Cl_S in ruthenium disulphide in Pa-3 was studied in ML-r²SCAN with HSE06 band edges (remark: further charges may be stable), where its (0/1-) acceptor level above the valence band equals 1.73 eV. Na2YIO6 in Fdd2 was studied in ML-HSE06, on the structure from r²SCAN, where its ε_inf equals 2.99.